A fitted model's guesses for known or invented materials

Calculations on Cs3Rh2H9 (P6_3/mmc) with ML-r2SCAN yield an elastic modulus (E) of 17.5 GPa.
With ML-r2SCAN, we obtain for VMnSiC (P-3m1) a single-crystal elastic constant C44 of 148.9 GPa.
With ML-r2SCAN+rVV10, we obtain for Ir(111) deposited on TaSi2(0001) (remark: this method failed a lab check) an angle of contact of 27 °.
Calculations on Al5In2Au3F30 (P1) (evaluated at temperature T = 300 K) with ML-r2SCAN yield a CV of 2.58 MJ/(m³ K).
Calculations on Y4Al4Zn3Cu2Sn2 (P-4m2) with ML-r2SCAN yield a lowest plasmon energy of 13.9 eV.
With ML-r2SCAN, we obtain for NaZn4As3 (P4/mmm) a modulus of hydrostatic compression of 45 GPa.
With ML-r2SCAN, we obtain for Co3Ru4Zn (P-43m) a magnetization of 0.491 T.
Calculations on Sc6CSe2N2 (C2/m) with ML-r2SCAN yield a Poisson's ratio (μ) of 0.209.
With ML-r2SCAN, we obtain for U2V3P2 (C2/m) a lowest plasmon energy of 18.7 eV.
With ML-r2SCAN, we obtain for Sr2P7Br (P2_13) an energy of zero-point lattice vibrations of 41.6 meV per atom.
Calculations on MgCdS2 (R3m) with ML-r2SCAN+rVV10 and r2SCAN yield a maximum e31,f of a clamped film of 0.360 C/m².
Calculations on BaIrAuTi2 (P4/nmm) with ML-r2SCAN+rVV10 yield a bare Drude plasma energy of 2.75 eV.
Calculations on Nb3As2S6 (P6_3/mcm) with ML-r2SCAN yield a volume-specific absorption cross-section σ_abs/V of a small sphere in H₂O (400–700 nm) of 10.1 μm²/μm³.
Calculations on TiCo6P4 (P-6m2) with ML-r2SCAN yield a volume-specific absorption cross-section σ_abs/V of a small sphere in H₂O (700–1350 nm) of 3.61 μm²/μm³.
With ML-r2SCAN, we obtain for TlCdBiO4 (P6_3mc) (evaluated at temperature T = 300 K) a median group velocity of heat-carrying phonons of 1.72 km/s.
Calculations on RhIrInSn (F-43m) with ML-r2SCAN yield an imaginary part of the interband dielectric function at 1.25 eV of 14.3.
With ML-r2SCAN, we obtain for Mg2Al2Sn2O9 (Pbcn) a Fröhlich α (electrons) of 1.58.
With ML-r2SCAN, we obtain for Ni2Au8In (C2/m) a SOC-corrected cohesive energy of 3.66 eV atom⁻¹.
With ML-r2SCAN, we obtain for SrSc2Al2Ag2O8 (P-1) an electron effective mass along the c axis of 0.60 mₑ.
Calculations on KGaTeS (Cc) with ML-r2SCAN+rVV10 yield a phonon contribution to the Helmholtz free energy (T = 1000 K) of -450 meV per atom.
With ML-r2SCAN, we obtain for MnTaN (Pnma) a mean sound velocity vm of 3.68 km/s.
Calculations on PaMn6P2Sn4 (I-4m2) with ML-r2SCAN yield a magnetization of 0.029 T.
With ML-r2SCAN, we obtain for YPd2Al (P63/mmc) a phonon contribution to the Helmholtz free energy (T = 50 K) of 27.5 meV per atom.
With ML-r2SCAN, we obtain for La3UO6Br3 (P63/m) (at 300 K) a κph ∥ c of 2.14 W/m·K.